| Crystal | Space group | Theory | Result |
|---|---|---|---|
| ScZrTe₂ | No. 99 | ML-DFT-r2SCAN | elastic constant C13 35 GPa |
| Mg2NiAs2 | C2/m | ML-DFT-r2SCAN | imaginary dielectric function ε2 (interband only) at 1.5 eV 13 |